Surrogate-model predictions

Compound & Space group & Case & Method & Remark & Result \\
\hline
tetragonal SrTiO$_{3}$ & I4/mcm & complex formed by K replacing Ti and a Cr interstitial defect & surrogate HSE06 & shallow levels aren't counted & ε(3-/2-) − E$_{v}$ 3.31 eV \\
Si2N2O & Cmc21 & B on Si's site next to interstitial Ni & surrogate HSE06 & shallow levels aren't counted & ε(1-/0) − E$_{v}$ 3.7 eV \\
ZrSiO4 & I41/amd & Sb on Zr's site next to interstitial H & surrogate HSE06 & shallow levels aren't counted & ε(0/2+) − E$_{v}$ 3.47 eV \\
β-Ga$_{2}$O$_{3}$ & - & complex formed by Fe replacing Ga and Si replacing Ga & surrogate HSE06 & shallow levels aren't counted & ε(1+/2+) − E$_{v}$ 0.39 eV \\
zinc blende AlAs & - & complex formed by Zr replacing Al and a Fe interstitial defect & estimated HSE06 & shallow levels aren't counted & ε(1-/0) − E$_{v}$ 1.97 eV \\
HfO2 & Pca21 & Sr on Hf's site next to interstitial Fe & ML-estimated HSE06 & shallow levels aren't counted & ε(2+/3+) − E$_{v}$ 0.4 eV \\
alpha-Al2O3 & R-3c & F on O's site next to K on Al's site & ML-predicted HSE06 & shallow levels aren't counted & ε(1+/2+) − E$_{v}$ 0.35 eV \\
anatase TiO$_{2}$ & - & complex formed by P replacing O and P replacing Ti & ML-predicted HSE06 & shallow levels aren't counted & ε(4+/6+) − E$_{v}$ 2.42 eV \\
diamond cubic Si & - & complex formed by P on a lattice site and Pd on a lattice site & ML-HSE06 & shallow levels aren't counted & ε(0/1+) − E$_{v}$ 0.55 eV \\
cubic BAs & F-43m & Ca on B's site next to Ge on B's site & surrogate HSE06 & shallow levels aren't counted & ε(1+/2+) − E$_{v}$ 0.02 eV \\
zinc-blende GaAs & F-43m & Re on Ga's site next to interstitial H & ML-estimated HSE06 & shallow levels aren't counted & ε(0/1+) − E$_{v}$ 0.88 eV \\
wurtzite ZnO & P63mc & Cl on O's site next to interstitial Be & ML-predicted HSE06 & shallow levels aren't counted & ε(1+/3+) − E$_{v}$ 2.32 eV \\
BN & F-43m & As on B's site next to C on N's site & surrogate HSE06 & shallow levels aren't counted & ε(1-/0) − E$_{v}$ 4.72 eV \\
4H-SiC & P63mc & Ge on Si's site next to interstitial Mn & estimated HSE06 & shallow levels aren't counted & ε(1-/0) − E$_{v}$ 3.14 eV \\
MgO & Fm-3m & Ag on Mg's site next to As on O's site & ML-predicted HSE06 & shallow levels aren't counted & ε(0/1+) − E$_{v}$ 1.96 eV \\
cassiterite (SnO$_{2}$) & - & complex formed by Lu replacing Sn and a missing O atom & ML-predicted HSE06 & shallow levels aren't counted & ε(0/1+) − E$_{v}$ 2.82 eV \\
C & Fd-3m & interstitial Cr next to interstitial Cu & ML-predicted HSE06 & shallow levels aren't counted & ε(2+/3+) − E$_{v}$ 0.24 eV \\
monoclinic ZrO2 & P21/c & vacancy of O next to interstitial Ni & estimated HSE06 & shallow levels aren't counted & ε(3+/4+) − E$_{v}$ 1.77 eV \\
HfZrO4 & Pc & As on Zr's site next to Be on Zr's site, an ordered alloy & ML-estimated HSE06 & shallow levels aren't counted & ε(1+/2+) − E$_{v}$ 0.72 eV \\
α-quartz SiO$_{2}$ & P3$_{2}$21 & complex formed by Cu replacing Si and F replacing O & estimated HSE06 & shallow levels aren't counted & ε(2-/1-) − E$_{v}$ 4.2 eV \\
A-type La$_{2}$O$_{3}$ & - & complex formed by Nb replacing La and S replacing O & estimated HSE06 & shallow levels aren't counted & ε(2-/1-) − E$_{v}$ 4.98 eV \\
cubic InP & F-43m & complex formed by Ag replacing In and a Na interstitial defect & ML-HSE06 & shallow levels aren't counted & ε(1-/0) − E$_{v}$ 0.22 eV \\